| Crystal | Symmetry | Functional | Absolute value of the spin polarization at E<sub>F</sub> [%] |
|---|---|---|---|
| Fe<sub>2</sub>LaN<sub>5</sub>Ni<sub>4</sub> | C2/m | ML-DFT (r2SCAN) | 0.3 |
| CuPd<sub>3</sub>S<sub>4</sub> | Pm-3n | ML-DFT (r2SCAN) | 9.2 |
| Mn<sub>2</sub>Zn | I4/mmm | ML-DFT (r2SCAN) | 0.0 |
| GaSi3Ni7Ge3 | R-3 | ML-DFT (r2SCAN) | 3.4 |